Calculated results with some random noise added

Formula & Space group & System & Functional & Result \\
\hline
Hf0.5Zr0.5O2 in hafnia's polar orthorhombic form, with Hf and Zr in alternate (001) planes & - & substitutional aluminum on the zirconium sublattice paired with tungsten in place of one hafnium atom & approximate HSE06 & transition level above valence band (-1/-2) 4.55 eV \\
h-BN & P63/mmc & Al on B's site next to a vacancy of N & approximate HSE06 & +1/0 ionization level above the VBM 2.52 eV \\
c-silicon & - & complex of a substitutional Au impurity and a vanadium interstitial & approximate HSE06 & (+/0) defect level above the top of the valence band 0.53 eV \\
beta-Si3N4 & - & N monovacancy paired with one Mg atom in place of a host Si atom at nearest-neighbour distance & approximate HSE06 & position of the -1/-2 level above the VBM 4.31 eV \\